## non-crystalline Zn$_{34.3}$Zr$_{11.4}$O$_{48.3}$N$_{6}$
ML-r²SCAN results
remark: a learned potential made the glass
static dielectric constant: 17

## amorphous Si75Sr20B5 oxynitride with 47% N
ML-r²SCAN results
remark: a learned potential made the glass
static dielectric constant: 8